{"compound": "Na2Li2TiS4", "space_group": "P42/mcm", "method": "ML-r2SCAN + SOC", "valence-band spin splitting Δ_v [meV]": 0.00}
{"compound": "LaKPI", "space_group": "R-3m", "method": "ML-r2SCAN + SOC", "valence-band spin splitting Δ_v [meV]": 0.00}
{"compound": "CsNa2Pd2Cl7 (cesium sodium palladium chloride)", "space_group": "C2/m", "method": "ML-r2SCAN + SOC", "valence-band spin splitting Δ_v [meV]": 0.00}
{"compound": "Ca8Zn9Cd4F42 (calcium zinc cadmium fluoride)", "space_group": "Aea2", "method": "ML-r2SCAN + SOC", "valence-band spin splitting Δ_v [meV]": 0.02}